Estimates for ideal, clean interfaces

Compound	Method	Remark	Result
Ga (010) on an Y2Si2O7 (110) substrate	ML-predicted r2SCAN+rVV10	this method failed a lab check: a work of adhesion's change between two substrates	separation work 0.73 J/m²
MgF2 (101)/SrAl4O7 (100) interface	ML-predicted r2SCAN+rVV10	-	ideal work of separation (W_sep) 0.84 J/m²
Fm-3m HoTe(100) on P6/mmm YGa2(10-11)	ML-predicted r2SCAN+rVV10	-	ideal work of separation (W_sep) 1.24 J/m²
Tm (10-10)/LaNbO4 (010) interface	ML-predicted r2SCAN+rVV10	this method failed a lab check: work of separation	ideal work of separation (W_sep) 1.91 J/m²
Y4C5 (110)/OsAl2 (001) interface	ML-predicted r2SCAN+rVV10	this method failed a lab check: work of separation	ideal work of separation (W_sep) 2.22 J/m²
Pnnm CrB4(100) on Im-3m Fe(100)	ML-predicted r2SCAN+rVV10	-	ideal work of separation (W_sep) 6 J/m²
K (110) on a SrO-terminated SrTiO3 (001) substrate	ML-predicted r2SCAN+rVV10	this method failed a lab check: a work of adhesion's change between two substrates	separation work 0.25 J/m²
hexagonal GaN (10-10)/Li3PO4 (100) interface	ML-predicted r2SCAN+rVV10	-	ideal work of separation (W_sep) 0.83 J/m²
Fm-3m HfN(100) on P-6m2 ZrTe(11-20)	ML-predicted r2SCAN+rVV10	-	ideal work of separation (W_sep) 1.63 J/m²
TaC (100)/YOF (0001) interface	ML-predicted r2SCAN+rVV10	this method failed a lab check: work of separation	ideal work of separation (W_sep) 0.81 J/m²
Hf3Si2 (111)/tetragonal YSi2 (101) interface	ML-predicted r2SCAN+rVV10	-	ideal work of separation (W_sep) 3.3 J/m²
Fm-3m Cu(100) on R3m GeTe(11-20)	ML-predicted r2SCAN+rVV10	this method failed a lab check: work of separation	ideal work of separation (W_sep) 1.6 J/m²